Surrogate-model predictions

β-Si3N4, Be_Si substitutional defect next to a single Nb atom replacing Si; ML-HSE06; binding energy (positive if they attract) (between neutral defects) 3.57 eV
silicon, nearest-neighbor pair of a Si interstitial and a Si interstitial; estimated HSE06; energy released by the reaction Si_i(0) + Si_i(0) → Si_i–Si_i(0) 3.64 eV
baddeleyite-type HfO2, K on the Hf sublattice with one W atom in place of a host Hf atom as its nearest neighbour; estimated HSE06; fixed-charge binding energy for K_Hf(-3) + W_Hf(0) → K_Hf–W_Hf(-3) 0.25 eV
4H-SiC, Co on Si's site next to interstitial Mn; ML-estimated HSE06; association energy for Co_Si(0) + Mn_i(+2) → Co_Si–Mn_i(+2) 1.79 eV